Output of a DFT surrogate for real and hypothetical materials (not simulated directly):

ML-r2SCAN+rVV10 shifted to the HSE06 gap predicts that Gd₂H₂IBr₃ (space group P3m1, #156) has an optical birefringence (λ → ∞) of 0.062.
ML-r2SCAN predicts that Li3SbO3 (space group P213) has an average phonon frequency ⟨ω⟩ of 360 cm^-1.
ML-r2SCAN+rVV10 gives RePoCl₄ (space group C2/c, #15) a ΔE to next VB (same spin) of 0.003 eV.
ML-r2SCAN+rVV10 predicts that CdAsZnS4 (space group I-4) has a ρ of 3.83 g/cc.